formula	space group	functional	plasma frequency [eV]
Ca3Pd2Cu	#123	ML-DFT-r2SCAN	4.92
TlCu3Te3	#223	ML-DFT-r2SCAN	3.09
ScZn11Ni2Te4Rh4	#160	ML-DFT-r2SCAN	3.18
Mg2Cu5Ga	#55	ML-DFT-r2SCAN	7.42
TaV	#63	ML-DFT-r2SCAN	3.28
Mg5Ti2	#72	ML-DFT-r2SCAN	2.71
YTe	#194	ML-r2SCAN+rVV10	2.93
MnPdO	#31	ML-DFT-r2SCAN	2.47
CaTa2Fe9	R-3m	ML-DFT-r2SCAN	2.75
Th9CuB4Pt12Rh4	Cm	ML-DFT-r2SCAN	2.51
CaRhZn	#62	ML-DFT-r2SCAN	3.72
Zr2ZnP	#63	ML-r2SCAN+rVV10	3.20